Approximate values from a learned model for materials that may not exist:

- β-(AlxGa1−x)2O3 (x = 0.375)–β-Al1.25In0.25Ga0.5O3 heterointerface grown on β-Al0.75In0.25GaO3(001): an ML model of a dielectric-dependent hybrid with spin–orbit coupling (remark: this method failed a lab check) CBO (β-Al1.25In0.25Ga0.5O3 relative to β-Al0.75Ga1.25O3) 0.0 eV
- SnCu2S2 (space group Pm, monoclinic): ML-r2SCAN+rVV10 enthalpy of formation -0.3 eV per atom
- InxAl1−xAs (x = 0.8125)–InAs1−xPx (x = 0.5625) heterointerface grown on InP(001): ML-HSE06 with spin–orbit coupling (remark: this method failed a lab check) VBO (In0.8125Al0.1875As relative to InAs0.4375P0.5625) 0.2 eV
- a-Ge0.15As0.38S0.47: ML-HSE06 (remark: a learned potential made the glass) estimated bandgap without tail states 2.4 eV
- a-Zr0.74Al0.26O1.87: ML-r2SCAN+rVV10 (remark: a learned potential made the glass) modulus of elasticity in tension 144 GPa
- Al4RhFe5 (space group Pmmm, orthorhombic): ML-r2SCAN bulk modulus K 146 GPa
- Sn5Li4NaN5 (space group P-1, triclinic), neutral Sn vacancy (V(Sn)), μ_Sn at the Sn-rich limit: ML-r2SCAN+rVV10 energy of formation 2.3 eV
- interface between Hf(0001) and MgO(001): ML-r2SCAN+rVV10 with HSE06 band edges Schottky barrier height for electrons 2.4 eV
- RhMn (space group Pm-3m, cubic): ML-r2SCAN bare plasma frequency ωpl 4.9 eV
- Cr17S15 (space group Pm-3m, cubic): ML-HSE06 estimated band gap 0.0 eV
- MgTiO3(0001) on Nb2O5(111): ML-r2SCAN+rVV10 with HSE06 band edges VBO (MgTiO3 relative to Nb2O5) 0.2 eV
- GaNdTe2 (space group Pmc21, orthorhombic): ML-HSE06 (remark: 4f levels left out) estimated band gap 0.3 eV
- Ni2SrP2 (space group I4/mmm, tetragonal), neutral Sr vacancy (V(Sr)), μ_Sr at the Sr-rich limit: ML-r2SCAN energy of formation 3.6 eV
- PtSb2S4 (space group R3m): ML-r2SCAN ε_elec from r2SCAN 16
- W0.73Co0.06B0.21 metallic glass: ML-r2SCAN (remark: a learned potential made the glass; the modulus is about 15% above a fully relaxed glass's) modulus of elasticity in tension 256 GPa
- Bi2(SO3)2(SO4) (space group C2/c): ML-r2SCAN ε_elec from r2SCAN 3.6